All results below come from a machine-learned surrogate that estimates what the named method would give; none is a calculation or measurement. Some random noise has been added.

For an overlayer of Bi(0001) on fluorite-type CoSi2(110) with an amount of N equivalent to 1.57 ML at the buried interface (remark: this method has passed no lab check, and failed one on pairs that react), the surrogate r2SCAN+rVV10 relaxed separation work (lower of the values for leaving the impurity on the film or on the substrate) is 0.89 J m-2.
The value we adopt for the surrogate HSE06 binding energy of the complex (> 0 is attractive) for neutral pair from neutral constituents of a complex of Ta at an interstitial site and a Be-for-Ce substitution (Taᵢ–Be_Ce) in fluorite cerium dioxide is 7.0 eV.
The surrogate r2SCAN data give the interface segregation energy (referenced to the dopant inside the semiconductor, negative if the best interface site attracts it) for the Ti interstitial at an interface site in the NbGe2/Ge(110) stack (remark: an idealized interface) as -2.8 eV.
In surrogate HSE06, the binding energy of the complex (isolated defects minus complex) for neutral pair from neutral constituents associated with Al on Cd's site next to O on Te's site in zinc-blende CdTe (F-43m) is about 0.95 eV.
Using surrogate r2SCAN, we find that the impurity-modified work of separation for Sn(100) deposited over Zr at a dose of 4.9e14 cm^-2 on Ga2O3(100) (β-gallia type) (remark: not checked against measurements) is about 0.9 J m-2.
Estimated relaxed interfacial work of separation for Cu(111) on C40-type TaSi2(0001) with 14.0 F atoms per square nanometre between them (remark: not checked against measurements) (surrogate r2SCAN): 0.88 J m-2.
As for the In_Ge–Nb_Ge pair in zinc-blende SiGe (#216, an ordered alloy), the binding energy for neutral pair from neutral constituents (energy released on pairing) with surrogate HSE06 comes out at about 1.4 eV.
System: B-terminated CuAl2-type Mo2B(001) coated with W(110), with a sheet density of 6.5e14 B atoms per cm² at the boundary (remark: not checked against measurements); functional: surrogate r2SCAN; work of separation: 4.6 J m-2.
[surrogate HSE06] The Eb (positive means attraction) for neutral pair from neutral constituents for Bi on the Se site paired with the W self-interstitial in 2H-WSe2 is about 0.7 eV.
